Neural-network predictions for real and hypothetical materials.

When RbUCl4 (space group C2/c) is calculated with ML-r2SCAN+U (remark: without LO-TO splitting), the highest optical phonon frequency at Γ is 246 cm⁻¹. When AuAg₇In₁₄Dy₈Ba₂ (space group #107) is calculated with ML-r2SCAN meta-GGA (remark: 4f levels left out), the estimated E_g is 0.00 eV. When a Ni₃Nb₂Si Laves phase(101̄0) slab is calculated with ML-r2SCAN meta-GGA, the specific surface energy is 2.67 J/m^2. We ran ML-r2SCAN meta-GGA on Sn₂VY₈ (space group #42) and found that its ħω_p is 1.34 eV. When a MgNa₂Te₂(101) slab (space group #72) is calculated with ML-r2SCAN+rVV10, the specific surface energy is 0.36 J/m^2. When Co₆HfGdGe₈ (space group #123) is calculated with ML-DFT (PBEsol), the heat of formation is -0.44 eV/atom. When P migration by the vacancy mechanism in LiBaPO4 (space group P31c) (charge: 2, path: the easiest) is calculated with ML-r2SCAN on a learned potential's paths, the diffusion barrier is 1.95 eV. We ran ML-r2SCAN+rVV10 on the Bi(0001)/Sb₂Te₃ monolayer contact and found that its work per unit area to rigidly separate the interface is 0.34 J/m^2. We ran ML-r2SCAN+rVV10 on a-Zn-W-Ge-Ga-O (cation ratio Zn:W:Ge:Ga = 47:31:14:8) (remark: a learned potential made the glass) and found that its tensile modulus is 58 GPa. When calcium-titanium-zirconium metallic glass (63 at.% Ca, 22 at.% Ti and 15 at.% Zr) is calculated with ML-r2SCAN meta-GGA (remark: a learned potential made the glass; the modulus is about 15% above a fully relaxed glass's), the tensile modulus is 23.1 GPa. When KZnF₃ (space group #204) is calculated with ML-r2SCAN+U, the shear modulus is 33.1 GPa. When a PtGe/3C-SiC(110) Schottky contact is calculated with ML-r2SCAN meta-GGA, the interfacial energy per unit area (γ_int) is 1.60 J/m^2. When AuAg₃F₈ (space group #21) is calculated with ML-r2SCAN+rVV10, from the Fermi surface, the directionally averaged Drude plasma energy is 0.96 eV. When MnSi on amorphous Al2O3 with 7 O/nm² between them is calculated with ML-r2SCAN meta-GGA (remark: a learned potential made the glass), the unrelaxed W_ad is 2.21 J/m^2. We ran ML-r2SCAN+rVV10 with HSE06 band edges on Im3̄ IrSb₃(110)/R3̄m SrZrN₂(101̄4) and found that its valence band offset (IrSb₃ relative to SrZrN₂) is 1.08 eV. When an InAlN (25% In)/InAlN (6.25% In) heterostructure, pseudomorphic on ZnO(0001) is calculated with ML-HSE06 with spin–orbit coupling (remark: this method failed a lab check), the valence band offset (In₀.₂₅Al₀.₇₅N relative to In₀.₀₆₂₅Al₀.₉₃₇₅N) is 0.20 eV.